ML-r²SCAN+rVV10 predicts that monoclinic CsK₂GdInAt₂Cl₅ (P2/m, No. 10) has an estimated band-gap energy of 2.2 eV.
ML-r2SCAN gives orthorhombic Ti₂Mo₄Si₅ (Ibam, No. 72) an estimated band-gap energy of 0.0 eV.